Estimates for ideal, clean interfaces

| Compound | Method | Remark | Interfacial work of separation [J/m²] |
|---|---|---|---|
| orthorhombic Sc₂S₃(001)/trigonal CaZn₂P₂(10-11) | ML-estimated r²SCAN+rVV10 | - | 0.7 |
| cubic SrPd₂(111)/face-centered cubic Al(110) | ML-estimated r²SCAN+rVV10 | - | 2.3 |
| B2 PrHg(110)/tetragonal CuInS₂(110) | ML-estimated r²SCAN+rVV10 | this method failed a lab check: work of separation | 1.9 |
| hexagonal Mg(10-10)/cubic AlP(110) | ML-estimated r²SCAN+rVV10 | this method failed a lab check: work of separation | 1.3 |
| trigonal MgAl₂C₂(0001)/orthorhombic LaScO₃(100) | ML-estimated r²SCAN+rVV10 | - | 1.4 |
| fcc Cu(110)/full-Heusler Co₂FeSi(110) | ML-estimated r²SCAN+rVV10 | - | 3.5 |
| Fm-3m InTe(111) on P63/mcm Hf5Ge3(0001) | ML-estimated r²SCAN+rVV10 | - | 2.9 |
| orthorhombic PtGe₂(110)/pyrite-type PdAs₂(111) | ML-estimated r²SCAN+rVV10 | - | 1.8 |
| Ba(110) on SrMoO4(112) (scheelite structure) | ML-estimated r²SCAN+rVV10 | this method failed a lab check: a work of adhesion's change between two substrates | 1 |
| orthorhombic IrSi(010)/cubic HfW₂(111) | ML-estimated r²SCAN+rVV10 | - | 5.1 |
| P63/mmc ZrNi3(10-10) on I-42d CdSiAs2(110) | ML-estimated r²SCAN+rVV10 | this method failed a lab check: work of separation | 2.9 |
| cubic LaMg(100)/orthorhombic Ir₃Si₄(100) | ML-estimated r²SCAN+rVV10 | - | 2.9 |